Predictions of a model fitted to DFT (not simulated directly).

[ML-r2SCAN+U] lithium tungsten oxide Li7W5O16 in P1: E_f = -2.23 eV per atom
[ML-HSE06 hybrid DFT] NaCu2ScB2S6 in P-3: E_f = -0.93 eV per atom
[ML-r2SCAN meta-GGA] titanium nitride Ti3N4 in P21/m: E_f = -1.63 eV per atom
[ML-r2SCAN meta-GGA] yttrium rhodium antimonide YRh5Sb2 in Immm: E_f = -0.53 eV per atom